{"compound": "Si0.52Lu0.48O0.88N0.587 glass", "method": "ML-r2SCAN", "remark": "a learned potential made the glass", "predicted bandgap with tail states [eV]": 3.3}
{"compound": "68.2TiO2-15.6Ta2O5-16.2SiO2 glass (mol%)", "method": "ML-HSE06", "remark": "a learned potential made the glass", "predicted bandgap with tail states [eV]": 4.1}
{"compound": "amorphous Al21Si9Se48Ga22", "method": "ML-r2SCAN+D3", "remark": "a learned potential made the glass", "predicted E_g (without band tails) [eV]": 2.2}
{"compound": "Si15Te85 glass", "method": "ML-r2SCAN+D3", "remark": "a learned potential made the glass", "predicted E_g (without band tails) [eV]": 1.0}
{"compound": "amorphous Sb58Mn33Ti9 oxide", "method": "ML-HSE06", "remark": "a learned potential made the glass", "predicted bandgap with tail states [eV]": 3.7}
{"compound": "amorphous Sb21As15Si14Te32S18", "method": "ML-r2SCAN+D3", "remark": "a learned potential made the glass", "predicted E_g (without band tails) [eV]": 1.4}
{"compound": "Si0.62Y0.26Ta0.12O1.526N0.269 glass", "method": "ML-HSE06", "remark": "a learned potential made the glass", "predicted bandgap with tail states [eV]": 4.4}
{"compound": "amorphous La47Mg39Ta14 oxide", "method": "ML-r2SCAN", "remark": "a learned potential made the glass", "predicted bandgap with tail states [eV]": 3.9}
{"compound": "As50Sb14Te27S9 glass", "method": "ML-r2SCAN+D3", "remark": "a learned potential made the glass", "predicted E_g (without band tails) [eV]": 1.1}
{"compound": "Y0.77Sc0.11Ti0.07Mg0.05O0.803N0.471 glass", "method": "ML-HSE06", "remark": "a learned potential made the glass", "predicted bandgap with tail states [eV]": 3.3}
{"compound": "50.6SiO2-23.5Al2O3-25.9MgO glass (mol%)", "method": "ML-HSE06", "remark": "a learned potential made the glass", "predicted bandgap with tail states [eV]": 5.4}
{"compound": "Si45Te34Se21 glass", "method": "ML-HSE06", "remark": "a learned potential made the glass", "predicted E_g (without band tails) [eV]": 2.0}
{"compound": "Si0.63Al0.22Sc0.15O1.32N0.33 glass", "method": "ML-HSE06", "remark": "a learned potential made the glass", "predicted bandgap with tail states [eV]": 4.5}
{"compound": "SiLaOxNy glass (Si:La = 76:24, O:N = 94:6)", "method": "ML-r2SCAN", "remark": "a learned potential made the glass", "predicted bandgap with tail states [eV]": 3.9}
{"compound": "amorphous Si56Al36Mg8 oxide", "method": "ML-HSE06", "remark": "a learned potential made the glass", "predicted bandgap with tail states [eV]": 5.7}
{"compound": "Si0.66Ta0.34O1.578N0.395 glass", "method": "ML-HSE06", "remark": "a learned potential made the glass", "predicted bandgap with tail states [eV]": 3.6}
{"compound": "Si0.64Mg0.2Ti0.16O1.617N0.122 glass", "method": "ML-r2SCAN", "remark": "a learned potential made the glass", "predicted bandgap with tail states [eV]": 2.7}
{"compound": "Sb40As19Te34S7 glass", "method": "ML-HSE06", "remark": "a learned potential made the glass", "predicted E_g (without band tails) [eV]": 1.3}
{"compound": "Si0.8Y0.15Ti0.05O1.353N0.382 glass", "method": "ML-r2SCAN", "remark": "a learned potential made the glass", "predicted bandgap with tail states [eV]": 2.7}
{"compound": "amorphous Si65Y35 oxynitride with 23% N", "method": "ML-r2SCAN", "remark": "a learned potential made the glass", "predicted bandgap with tail states [eV]": 3.8}
{"compound": "96.4GeO2-3.6Sc2O3 glass (mol%)", "method": "ML-r2SCAN", "remark": "a learned potential made the glass", "predicted bandgap with tail states [eV]": 3.7}
{"compound": "amorphous Ge13Sb6Se81", "method": "ML-HSE06", "remark": "a learned potential made the glass", "predicted E_g (without band tails) [eV]": 2.1}
{"compound": "amorphous Ga22Si22As8Te48", "method": "ML-HSE06", "remark": "a learned potential made the glass", "predicted E_g (without band tails) [eV]": 1.7}
{"compound": "Si32Ge19As4S45 glass", "method": "ML-r2SCAN+D3", "remark": "a learned potential made the glass", "predicted E_g (without band tails) [eV]": 1.8}
{"compound": "92SiO2-8SrO glass (mol%)", "method": "ML-r2SCAN", "remark": "a learned potential made the glass", "predicted bandgap with tail states [eV]": 4.6}
{"compound": "81.1GeO2-14.3Sc2O3-4.6TiO2 glass (mol%)", "method": "ML-HSE06", "remark": "a learned potential made the glass", "predicted bandgap with tail states [eV]": 4.7}
{"compound": "As21Ge7Si7S54Se11 glass", "method": "ML-r2SCAN+D3", "remark": "a learned potential made the glass", "predicted E_g (without band tails) [eV]": 2.2}
{"compound": "amorphous Ge22Se58S20", "method": "ML-HSE06", "remark": "a learned potential made the glass", "predicted E_g (without band tails) [eV]": 2.6}
{"compound": "Sb22Ge26S11Te41 glass", "method": "ML-r2SCAN+D3", "remark": "a learned potential made the glass", "predicted E_g (without band tails) [eV]": 1.0}
{"compound": "Si0.68Sc0.32O1.079N0.508 glass", "method": "ML-r2SCAN", "remark": "a learned potential made the glass", "predicted bandgap with tail states [eV]": 3.2}
{"compound": "amorphous Sb84Mg16 oxide", "method": "ML-HSE06", "remark": "a learned potential made the glass", "predicted bandgap with tail states [eV]": 3.5}
{"compound": "Ge0.63Ta0.32La0.05O1.275N0.573 glass", "method": "ML-HSE06", "remark": "a learned potential made the glass", "predicted bandgap with tail states [eV]": 3.5}